Surrogate-model predictions

When Cl at a site normally held by C directly beside a single Cl atom replacing C in 4H-SiC [P63mc] is calculated with estimated HSE06 (remark: shallow levels aren't counted), the ε(+2/+1) referenced to the valence band edge is 2.24 eV. We ran ML-HSE06 on a single Hf vacancy directly beside Lu substituting for Hf in monoclinic HfO2 (remark: shallow levels aren't counted) and found that its transition level above valence band (-1/-3) is 2.18 eV. We ran surrogate HSE06 on Al on Hf's site next to a vacancy of O in HfZrO4 [Pc] (an ordered alloy) (remark: shallow levels aren't counted) and found that its transition level for +1/0 relative to the VBM is 4.22 eV. We ran ML-predicted HSE06 on As occupying one O site directly beside C substituting for O in alpha-Al2O3 (remark: shallow levels aren't counted) and found that its transition level above valence band (0/-1) is 4.17 eV.